Machine-learning estimates, not calculations

Task: estimate the ML-r2SCAN+rVV10 result for cubic Fe(110) deposited on tetragonal TaNi$_2$(112).
Answer: work of separation (WoS) 4.3 J/m2

Q: What does ML-r2SCAN+rVV10 give for Cmcm Hf3AlN(001) on P63/mmc AuSn(0001)?
A: The work of separation (WoS) is 3 J/m2.

Task: estimate the ML-r2SCAN+rVV10 result for W(100) (Im-3m) deposited on tetragonal V$_5$Si$_3$(110).
Answer: work of separation (WoS) 6.4 J/m2

Q: What does ML-r2SCAN+rVV10 give for cubic Cs$_2$GeF$_6$(111) deposited on cubic CaTe(100)?
A: The work of separation (WoS) is 0.2 J/m2.

Q: What does ML-r2SCAN+rVV10 give for tetragonal NbIr(110) deposited on tetragonal Pt$_2$Si(112)?
A: The work of separation (WoS) is 4.1 J/m2.

Q: What does ML-r2SCAN+rVV10 give for P4/mmm TiAlN2(001) [rock salt (100)] on Pnnm CaBr2(100) (remark: this method failed a lab check: work of separation)?
A: The work of separation (WoS) is 0.5 J/m2.

Q: What does ML-r2SCAN+rVV10 give for Ga(010) on Hf-ended HfB2(0001) (aluminium diboride structure) (remark: this method has passed no lab check, and failed one on pairs that react)?
A: The interfacial cleavage energy is 3.7 J/m2.

Q: What does ML-r2SCAN+rVV10 give for Cmcm YGe(001) on P63/mmc Ti2GaC(0001)?
A: The work of separation (WoS) is 2.9 J/m2.

Q: What does ML-r2SCAN+rVV10 give for tetragonal TaNi$_2$(112) deposited on cubic Ag(100)?
A: The work of separation (WoS) is 2.6 J/m2.

Task: estimate the ML-r2SCAN+rVV10 result for hexagonal Zr(10-11) deposited on trigonal Te(10-10) (remark: this method failed a lab check: work of separation).
Answer: work of separation (WoS) 3 J/m2

Task: estimate the ML-r2SCAN+rVV10 result for tetragonal Ta$_2$B(001) deposited on cubic YbPd(110).
Answer: work of separation (WoS) 2.9 J/m2

Q: What does ML-r2SCAN+rVV10 give for cubic TiRu(111) deposited on cubic Nb$_3$Te(111)?
A: The work of separation (WoS) is 5.4 J/m2.

Task: estimate the ML-r2SCAN+rVV10 result for SiO$_2$(100) (P4$_1$2$_1$2) deposited on rhombohedral AlF$_3$(10-14).
Answer: work of separation (WoS) 2.5 J/m2

Task: estimate the ML-r2SCAN+rVV10 result for P-3m1 SrMg2Sb2(0001) on I-42m Cu2CdGeSe4(001).
Answer: work of separation (WoS) 0.7 J/m2

Task: estimate the ML-r2SCAN+rVV10 result for Fd-3m LuIr2(100) on Pnma Ca2Si(001) (remark: this method failed a lab check: work of separation).
Answer: work of separation (WoS) 2.6 J/m2

Q: What does ML-r2SCAN+rVV10 give for Fd-3m NdMg2(111) on Pnma MoGe2(001)?
A: The work of separation (WoS) is 2.8 J/m2.

Task: estimate the ML-r2SCAN+rVV10 result for rhombohedral CuRhO$_2$(10-14) deposited on tetragonal HfSiO$_4$(101).
Answer: work of separation (WoS) 0.9 J/m2

Q: What does ML-r2SCAN+rVV10 give for orthorhombic CuTe(001) deposited on tetragonal TiGa$_3$(112)?
A: The work of separation (WoS) is 0.7 J/m2.

Task: estimate the ML-r2SCAN+rVV10 result for rhombohedral PtTe(0001) deposited on tetragonal TaRu(110).
Answer: work of separation (WoS) 2.3 J/m2

Q: What does ML-r2SCAN+rVV10 give for I4/mmm In(110) on R-3m CuCrO2(01-12) (remark: this method failed a lab check: work of separation)?
A: The work of separation (WoS) is 0.8 J/m2.

Task: estimate the ML-r2SCAN+rVV10 result for RuAl(110)/Mg-terminated aluminium diboride-structured MgB$_2$(0001) (remark: this method has passed no lab check, and failed one on pairs that react).
Answer: interfacial cleavage energy 3.2 J/m2

Task: estimate the ML-r2SCAN+rVV10 result for cubic Ge(110) deposited on cubic AlAs(110).
Answer: work of separation (WoS) 2.1 J/m2

Q: What does ML-r2SCAN+rVV10 give for cubic YRh$_2$(111) deposited on rhombohedral NdAlO$_3$(0001) (remark: this method failed a lab check: work of separation)?
A: The work of separation (WoS) is 2.1 J/m2.

Q: What does ML-r2SCAN+rVV10 give for Immm V3B4(001) on P6/mmm ThNi2(0001)?
A: The work of separation (WoS) is 5.5 J/m2.

Q: What does ML-r2SCAN+rVV10 give for hexagonal La$_{10}$Si$_8$O$_3$(10-10) deposited on rhombohedral RhF$_3$(01-12) (remark: this method failed a lab check: work of separation)?
A: The work of separation (WoS) is 3.3 J/m2.

Q: What does ML-r2SCAN+rVV10 give for orthorhombic Ag$_2$BaSnS$_4$(001) deposited on cubic Ca$_3$BiN(100)?
A: The work of separation (WoS) is 1.1 J/m2.

Q: What does ML-r2SCAN+rVV10 give for W(100) (Im-3m) deposited on tetragonal FePt(001)?
A: The work of separation (WoS) is 5.6 J/m2.

Q: What does ML-r2SCAN+rVV10 give for tetragonal Gd$_2$BiO$_2$(103) deposited on hexagonal Zr$_5$Si$_3$(10-11)?
A: The work of separation (WoS) is 2.2 J/m2.

Q: What does ML-r2SCAN+rVV10 give for cubic HfRu(110) deposited on tetragonal ZnGeP$_2$(110) (remark: this method failed a lab check: work of separation)?
A: The work of separation (WoS) is 2.9 J/m2.

Q: What does ML-r2SCAN+rVV10 give for Ti(0001) on NiSi2(111) (fluorite structure) (remark: this method has passed no lab check, and failed one on pairs that react)?
A: The interfacial cleavage energy is 4 J/m2.

Task: estimate the ML-r2SCAN+rVV10 result for Immm K2PtS2(001) on I4/mmm Na2HgO2(110).
Answer: work of separation (WoS) 0.4 J/m2

Task: estimate the ML-r2SCAN+rVV10 result for cubic Pd(110) deposited on orthorhombic PtGe(001).
Answer: work of separation (WoS) 3.8 J/m2